Estimated by a model fitted to DFT

cubic Co2MnSi (110)/orthorhombic Sb2S3 (100) interface | ML-r2SCAN+rVV10 (remark: this method failed a lab check: work of separation) | work of separation W_sep: 1.71 J m⁻²
Fm-3m Ag(110) on R-3 Ba2BiSbO6(0001) | ML-r2SCAN+rVV10 (remark: this method failed a lab check: work of separation) | work of separation W_sep: 0.73 J m⁻²
P63/mmc PtSn(10-10) on Cmce BaB2Se6(001) | ML-r2SCAN+rVV10 (remark: this method failed a lab check: work of separation) | work of separation W_sep: 0.42 J m⁻²
tetragonal TiAl3 (112)/orthorhombic YSi (001) interface | ML-r2SCAN+rVV10 | work of separation W_sep: 1.96 J m⁻²
hexagonal Pd2Si (0001)/cubic YH2 (111) interface | ML-r2SCAN+rVV10 | work of separation W_sep: 2.63 J m⁻²
L12 VIr3 (100)/monoclinic LaNbO4 (110) interface | ML-r2SCAN+rVV10 (remark: this method failed a lab check: work of separation) | work of separation W_sep: 1.42 J m⁻²
Fm-3m BaTe(100) on Cmcm CaSO4(010) | ML-r2SCAN+rVV10 | work of separation W_sep: 0.61 J m⁻²
CsCl-type TmTl (110)/monoclinic HfZrO4 (10-2) [ferroelectric hafnia (210)] interface | ML-r2SCAN+rVV10 (remark: this method failed a lab check: work of separation) | work of separation W_sep: 1.86 J m⁻²
I4/mcm Ta2Si(101) on Pm-3m Ti3AlC(110) | ML-r2SCAN+rVV10 | work of separation W_sep: 4.99 J m⁻²
Im-3m Nb(100) on Fm-3m TaN(100) | ML-r2SCAN+rVV10 | work of separation W_sep: 2.83 J m⁻²
Fm-3m VH2(110) on Fm-3m PbSe(100) | ML-r2SCAN+rVV10 (remark: this method failed a lab check: work of separation) | work of separation W_sep: 1.13 J m⁻²
rhombohedral MoS2 (0001)/cubic CsCl (110) interface | ML-r2SCAN+rVV10 | work of separation W_sep: 0.25 J m⁻²
P4/nmm Bi2OS2(001) on I4/mmm Sr3Ti2O7(001) | ML-r2SCAN+rVV10 | work of separation W_sep: 0.79 J m⁻²
orthorhombic BaPd (010)/hexagonal VP (10-10) interface | ML-r2SCAN+rVV10 | work of separation W_sep: 1.23 J m⁻²
tetragonal InGaAs2 (100) [zincblende (110)]/rhombohedral SrZrN2 (10-14) interface | ML-r2SCAN+rVV10 | work of separation W_sep: 0.8 J m⁻²
tetragonal Ba2Nb5O9 (001)/rhombohedral BaTiO3 (11-20) interface | ML-r2SCAN+rVV10 (remark: this method failed a lab check: work of separation) | work of separation W_sep: 1.3 J m⁻²
P4/mmm CoPt(001) on F-43m AlP(100) | ML-r2SCAN+rVV10 (remark: this method failed a lab check: work of separation) | work of separation W_sep: 3.65 J m⁻²
hexagonal HfB2 (0001)/cubic ZnSe (111)B interface | ML-r2SCAN+rVV10 (remark: this method failed a lab check: work of separation) | work of separation W_sep: 2.9 J m⁻²
triclinic Nb2Se9 (001)/hexagonal InN (11-20) interface | ML-r2SCAN+rVV10 | work of separation W_sep: 0.64 J m⁻²
C15 YPt2 (110)/hexagonal ZrB2 (0001) interface | ML-r2SCAN+rVV10 | work of separation W_sep: 4.32 J m⁻²
hexagonal Hf5Ge3 (10-10)/cubic KCl (110) interface | ML-r2SCAN+rVV10 (remark: this method failed a lab check: work of separation) | work of separation W_sep: 0.6 J m⁻²
P-62m TaN(11-20) on Pm-3m LaCd(100) | ML-r2SCAN+rVV10 | work of separation W_sep: 3.31 J m⁻²
orthorhombic ZrSi (001)/monoclinic ZrO2 (11-1) interface | ML-r2SCAN+rVV10 (remark: this method failed a lab check: work of separation) | work of separation W_sep: 1.51 J m⁻²
Hf (0001)/RhSi (001) interface | ML-r2SCAN+rVV10 (remark: this method has passed no lab check, and failed one on pairs that react) | work of separation W_sep: 4.03 J m⁻²